These calculated values have been blurred a little, so none is exact

corundum (alumina), pair made of a Zn atom occupying an Al lattice site and a N atom occupying an O lattice site by approximate HSE06 (remark: N_O–Zn_Al(+4) may not be converged; the host may rearrange around N_O–Zn_Al(+3)) → transition level (4+/3+) above E<sub>v</sub> 0.2 eV
polar orthorhombic hafnium oxide, S hopping between interstitial positions, doubly negative by approximate r2SCAN → migration energy barrier along the [0 0 1] direction 1.12 eV
c-indium oxide, pair made of a Ga atom occupying an In lattice site and a F atom occupying an O lattice site by approximate HSE06 → binding energy E<sub>b</sub> (energy cost of separating the pair) for Fermi level at the host's own trapped hole's level 0.2 eV
InP (F-43m), Se migration by the vacancy mechanism, zinc-blende, on P's site, paired with a vacancy of P, charge +2 by approximate r2SCAN (remark: The guest and the vacancy have formal charges of one sign, so they may repel, and be kept together only by the definition) → migration barrier for 3D percolation 2.29 eV
IGZO (InGaZnO<sub>4</sub>) (P2/m), pair made of an O vacancy and an Al atom occupying a Ga lattice site, compositionally ordered alloy by approximate HSE06 → binding energy E<sub>b</sub> (energy cost of separating the pair) for Al<sub>Ga</sub><sup>0</sup> + V<sub>O</sub><sup>2+</sup> -> (Al<sub>Ga</sub>–V<sub>O</sub>)<sup>2+</sup> 0.22 eV
2H-WSe2 (P63/mmc), Ta on W's site next to a vacancy of W by approximate HSE06 → binding energy E<sub>b</sub> (energy cost of separating the pair) for E<sub>F</sub> = E<sub>v</sub> + E<sub>g</sub>/2 -0.05 eV
HfZrO4 (Pc), Sc on Hf's site next to Si on Hf's site, an ordered alloy by approximate HSE06 → binding energy E<sub>b</sub> (energy cost of separating the pair) for Sc<sub>Hf</sub><sup>-</sup> + Si<sub>Hf</sub><sup>0</sup> -> (Sc<sub>Hf</sub>–Si<sub>Hf</sub>)<sup>-</sup> 0.54 eV
β-gallium oxide, pair made of a F atom occupying an O lattice site and a F atom occupying an O lattice site by approximate HSE06 → binding energy E<sub>b</sub> (energy cost of separating the pair) for F<sub>O</sub><sup>+</sup> + F<sub>O</sub><sup>+</sup> -> (F<sub>O</sub>–F<sub>O</sub>)<sup>2+</sup> -0.09 eV
wurtzite GaN (P63mc), B on Ga's site next to a vacancy of N by approximate HSE06 → transition level (3+/+) above E<sub>v</sub> 0.8 eV
tetragonal SrTiO3 (I4/mcm), Nb on Ti's site next to Sc on Ti's site by approximate HSE06 (remark: sensitive to the host's soft mode; the perfect host can distort, which the reference lacks) → binding energy E<sub>b</sub> (energy cost of separating the pair) for Nb<sub>Ti</sub><sup>+</sup> + Sc<sub>Ti</sub><sup>-</sup> -> (Nb<sub>Ti</sub>–Sc<sub>Ti</sub>)<sup>0</sup> 0.38 eV
monoclinic ZrO2 (P21/c), Ta on Zr's site next to a vacancy of Zr by approximate HSE06 (remark: the host may rearrange around Ta_Zr–v_Zr(0)) → transition level (0/3-) above E<sub>v</sub> 2.17 eV
HfSiO4 (I41/amd), Al on Si's site next to Ti on Hf's site by approximate HSE06 → acceptor level (0/-) below E<sub>c</sub> 7.01 eV